Properties predicted by machine learning for possibly hypothetical materials:

| compound | functional | mass density [g/cm3] |
|---|---|---|
| melt-quenched amorphous (MgO)₀.₇₁₇(La₂O₃)₀.₀₉₂(Ta₂O₅)₀.₀₆₄(SiO₂)₀.₁₂₇ | an ML model of a learned potential | 4.56 |
| amorphous Si68Sc26Al6 oxynitride with 32% N | an ML model of a learned potential | 2.89 |
| melt-quenched amorphous Si₀.₇₁Ta₀.₁₈Y₀.₁₁O₁.₁₂₆N₀.₆₀₆ | an ML model of a learned potential | 4.02 |
| melt-quenched amorphous Ge₃₉Te₄₄S₁₇ (at.%) | an ML model of a learned potential | 4.78 |
| melt-quenched amorphous Ge₅₀Si₅As₄₅ (at.%) | an ML model of a learned potential | 4.77 |
| amorphous Si82Mg18 oxynitride with 32% N | an ML model of a learned potential | 2.63 |
| melt-quenched amorphous Ga₁₀Si₂₇Se₆₃ (at.%) | an ML model of a learned potential | 3.41 |
| amorphous La54Si46 oxide | an ML model of a learned potential | 4.74 |